Surrogate-model predictions for possibly hypothetical materials (not calculations).

ML-r²SCAN+D3 run on a-Se0.77Si0.23 (remark: a learned potential made the glass) finished: energy of formation = -0.25 eV/atom
ML-r²SCAN+D3 run on amorphous Te25Si24Se51 (remark: a learned potential made the glass) finished: energy of formation = -0.21 eV/atom
ML-r2SCAN run on amorphous silicon yttrium aluminum oxynitride (Si0.62Y0.25Al0.13O1.25N0.373) (remark: a learned potential made the glass) finished: energy of formation = -2.68 eV/atom
ML-r²SCAN+D3 run on a-S0.57Ge0.27Te0.16 (remark: a learned potential made the glass) finished: energy of formation = -0.19 eV/atom